Estimated by a model fitted to DFT

α-Al2O3 (space group R-3c), Sn on the Al sublattice and substitutional Y on the Al site side by side / ML-estimated HSE06 / binding energy (positive if they attract) (Sn_Al(-1) + Y_Al(0) + e⁻ → Sn_Al–Y_Al(-2)) 0.37 eV
4H-SiC (space group P63mc), Bi replacing a Si atom paired with an O atom occupying a Si site / ML-estimated HSE06 / binding energy (positive if they attract) (Bi_Si(+1) + O_Si(+2) → Bi_Si–O_Si(+3)) -0.46 eV
ZrO2 (space group P21/c), interstitial Si atom [+2], monoclinic / estimated r2SCAN / migration enthalpy 2.64 eV
monoclinic HfO2, P replacing a Hf atom beside Mg on the Hf site / estimated HSE06 (remark: shallow levels aren't counted) / (+1/-1) level measured from the valence band maximum 1.33 eV